Approximate values from a learned model for known or invented materials (not calculations):

compound & space group & functional & electron mass (along c) [m_e] \\
\hline
RaSe2Si4Te4 & No. 4 & ML-r2SCAN+rVV10 & 0.7 \\
AsCrO6Ti & No. 163 & ML-r2SCAN+U & 4 \\
Au8O32RuV7 & No. 35 & ML-r2SCAN+U & 4 \\
Br10Fr3Sn3Tl & No. 2 & ML-r2SCAN+rVV10 & 1.1 \\
O26Se4Te4Tm4 & No. 2 & ML-r²SCAN & 2.0 \\
MoPt2Se4Te2 & No. 187 & ML-r2SCAN+rVV10 & 1.3 \\
Na5Li2Ag5Br4Cl8 & P-1 & ML-r2SCAN+rVV10 & 0.4 \\
Ba3Al2(HBO3)6 & R-3 & ML-r²SCAN & 0.5 \\
Cr2Li4O10Si3 & No. 15 & ML-r2SCAN+rVV10 & 4 \\
Ba2Sr2CoGeO8 & Cmmm & ML-r2SCAN+U & 7 \\
F4H2Zn & No. 70 & ML-r²SCAN & 0.6 \\
Br2H12Mo10S4 & No. 14 & ML-r2SCAN+rVV10 & 2.1 \\